Surrogate-model predictions for possibly hypothetical materials (not first-principles results)

With ML-DFT-r2SCAN, we obtain for ZnTe(001) with a Hf2Si overlayer a specific interfacial energy of 0.78 J m⁻². With ML-DFT-r2SCAN, we obtain for CrB2 on AlGaAs2(001) a specific interfacial energy of 1.85 J m⁻². With ML-DFT-r2SCAN, we obtain for NiB on Si(001), with segregated Be a specific interfacial energy of 0.57 J m⁻². With ML-DFT-r2SCAN, we obtain for AlAs(110) with a Sc3In overlayer a specific interfacial energy of -0.72 J m⁻². Calculations on AlP(001) with a Nb3In overlayer with ML-DFT-r2SCAN yield a specific interfacial energy of 0.58 J m⁻². With ML-DFT-r2SCAN, we obtain for CaMg2 on Si(111), with segregated S a specific interfacial energy of -0.67 J m⁻². Calculations on BAs(001) with a RhBi overlayer with ML-DFT-r2SCAN yield a specific interfacial energy of 0.47 J m⁻². Calculations on InP(110) with a Zr2Si overlayer with ML-DFT-r2SCAN yield a specific interfacial energy of -0.04 J m⁻². Calculations on O-terminated diamond(111) with a Pt3Ga overlayer with ML-DFT-r2SCAN yield a specific interfacial energy of -1.41 J m⁻². With ML-DFT-r2SCAN, we obtain for V2C on diamond(111) a specific interfacial energy of 3.77 J m⁻². Calculations on Si(110) with a Ti2N overlayer with ML-DFT-r2SCAN yield a specific interfacial energy of 1.12 J m⁻². With ML-DFT-r2SCAN, we obtain for 6H-SiC(000-1) with a HfGe2 overlayer a specific interfacial energy of 1.45 J m⁻². Calculations on AlP(110) with a TaV2 overlayer with ML-DFT-r2SCAN yield a specific interfacial energy of 0.43 J m⁻². Calculations on AlGaAs2(110) with a ScCo overlayer with ML-DFT-r2SCAN yield a specific interfacial energy of 0.00 J m⁻². Calculations on CoAl on CdZnTe2(110) with ML-DFT-r2SCAN yield a specific interfacial energy of 1.37 J m⁻². With ML-DFT-r2SCAN, we obtain for AlAs(110) with an YAg overlayer a specific interfacial energy of -0.74 J m⁻².